YSc21In3Rh7O48 [P21/m] | ML-r2SCAN+U | predicted electronic band gap 2.28 eV